These calculated values have been blurred a little, so none is exact.

In approximate dielectric-dependent hybrid + spin-orbit coupling, the conduction-band offset (β-Al0.75Ga1.25O3 minus β-Al0.5In0.25Ga1.25O3) associated with β-Al0.5In0.25Ga1.25O3/β-Al0.75Ga1.25O3 on β-Al0.25Ga1.75O3(010) is about 0.6 eV.
Result for substitutional S on the O site neighboring substitutional Sn on the Hf site (S_O–Sn_Hf) in monoclinic hafnium(IV) oxide (remark: a level of S_O–Sn_Hf may be missing), approximate hybrid DFT (HSE06) level, association energy (isolated defects minus complex) for (S_O-Sn_Hf)^•••• from S_O^•••• + Sn_Hf^×: 0.44 eV.
The approximate DFT (r2SCAN) number for the association energy (isolated defects minus complex) for (F_C-O_i)^• from F_C^• + O_i^× of substitutional F on the C site neighboring interstitial O (F_C–O_i) in 4H-carborundum (No. 186) is about 4.88 eV.
With approximate DFT (r2SCAN), the metastable acceptor ionization energy (0/-1) for Ge on Si's site next to interstitial H in diamond cubic Si (Fd-3m) is about 0.7 eV.
The electron Schottky barrier shift ΔφBn obtained with approximate HSE06 + spin-orbit coupling for a-Ni0.50Si0.50/Si interface model 4 with As_Si in plane 3 (site 3, 4 Si in the first shell) is about -1.0 eV.
The Ec − ε(0/-1) that approximate hybrid DFT (HSE06) assigns to substitutional P on the C site neighboring substitutional vanadium on the Si site in 4H-carborundum (remark: at or just beyond a band edge in HSE06) is about 0.29 eV.
Approximate DFT (r2SCAN) | F on O's site next to Si on Hf's site in HfZrO4 (Pc, an ordered alloy) (remark: some electrons of F_O–Si_Hf(-2) may be the host's own; some electrons of F_O–Si_Hf(-3) may be the host's own) | ε(-2/-3) − Ev | 4.8 eV
The short answer is that the approximate r²SCAN (Ansatz, on a learned potential's structure, mesh ang: 24) GB segregation energy E_seg per defect for the O-doped Mo Σ5(310) GB (tight-site substitution) is -2.64 eV.
